Properties predicted by machine learning for real and hypothetical materials (not first-principles results).

Mg2FeS3 (Immm) by ML-r²SCAN+U → predicted band gap volume deformation potential 1.50 eV
IrTiF5 (Immm) by ML-r²SCAN+U → predicted band gap volume deformation potential 0.07 eV
SrZn2As2 (Pnma) by ML-r²SCAN+rVV10 → predicted band gap volume deformation potential 0.75 eV
YAl3C3 (Pbca) by ML-DFT (r2SCAN) → predicted band gap volume deformation potential 1.58 eV